According to ML-HSE, Y2LuAlGe2O10 (R3m) has an estimated E_gap of 5.14 eV.
According to ML-r²SCAN+rVV10 with HSE06 band edges, Hf-terminated SrHfO3(010) (orthorhombic perovskite type) covered by Tl(0001) has a φBn of 2.24 eV.
According to ML-r²SCAN+rVV10, Sr22H16Cd2N6O8 (C2) has an electron effective mass of 4.6 mₑ.
According to ML-r²SCAN with HSE06 band edges, Mn on Cd's site in CdBeS2 (Pna21) (in the growth that favours it most) (remark: further charges may be stable) has a midgap formation energy of -0.12 eV.
At the ML-r²SCAN level, amorphous antimony-tellurium-sulfur (33 at.% Sb, 25 at.% Te and 42 at.% S) (remark: a learned potential made the glass) shows an εs of 30.0.
According to ML-r²SCAN, Re3Y on amorphous ZrO2 (remark: a learned potential made the glass; this method failed a lab check) has an effective gate work function φm,eff of 3.61 eV.
At the ML model of the study of adsorption in HSE06+D4 (starting from r²SCAN's structures) level, the (111) surface of Ni5PtSe8 (F-43m) shows a H adsorption energy (HSE06+D4) of -0.17 eV.
According to ML-GGA-PBEsol, Ba3Cu3Ge2 (R-3m) has a ρ(300 K) of 93 μΩ·cm.
According to ML-r²SCAN, NiBe3O4 (P-1) (at 300 K) has an isotopically pure lattice thermal conductivity of 41 W/(m K).
At the ML-r²SCAN on a learned potential's paths level, migration of the Sn interstitial in SnTa2S6 (C2/c) (ion charge: 2, path: the easiest) shows an Em of 0.63 eV.
According to ML-r²SCAN, an isolated Cu solute atom in Zr (P63/mmc) has a solution enthalpy referenced to the pure solute element of 0.58 eV.
At the ML-HSE level, CsGaH3 (P-1) shows an estimated E_gap of 4.19 eV.
According to ML-r²SCAN+rVV10 with HSE06 band edges, F on S's site in AgScP2S6 (P-31c) (in the growth that favours it most) (remark: further charges may be stable) has a midgap formation energy of 1.40 eV.
At the ML-r²SCAN level, the Ir–Si antisite pair in BaIr2Si2 (I4/mmm) (charge: 0) shows a formation energy of a close antisite pair of 4.36 eV.
At the ML-r²SCAN level, V9Sn8 (Cmc21) (remark: without LO-TO splitting) shows a highest phonon wavenumber at q = 0 (without LO–TO splitting) of 303 1/cm.
According to ML-r²SCAN, Ca6Mg6Ga3Rh3O19 (P21) (remark: without LO-TO splitting) has a highest phonon wavenumber at q = 0 (without LO–TO splitting) of 710 1/cm.
According to ML-r²SCAN+U, Ni4Mo4O17(O2) (P1) (at 300 K) has an isotopically pure lattice thermal conductivity of 1.75 W/(m K).
According to ML-r²SCAN+U+rVV10, Co2Ni3W2O14 (C2/m) has an estimated E_gap of 0.43 eV.
According to ML-r²SCAN with HSE06 band edges, YIr2/InGaP2(110) (remark: this method failed a lab check) has a φBn of 0.70 eV.
According to ML-r²SCAN+rVV10, TaNi5PoSe (Cmcm) has a plasma frequency of 2.91 eV.
At the ML-r²SCAN level, CaAlF5 (Immm) (temperature: 300 K) shows an isotopically pure lattice thermal conductivity of 4.5 W/(m K).
According to ML-HSE, Cs6ScCuSi4Te4S8 (Immm) has an estimated E_gap of 2.55 eV.
At the ML-r²SCAN+rVV10 level, amorphous Al50Mo39Ba11 oxide (remark: a learned potential made the glass) shows a Young's modulus of elasticity of 66 GPa.
According to an ML model of the study of a defect (r²SCAN, against HSE06's band edges), N_O in Ba2HfO4 (I4/mmm) (remark: further charges may be stable) has a defect formation energy E_f (EF at midgap, most favorable chemical potentials) of 1.22 eV.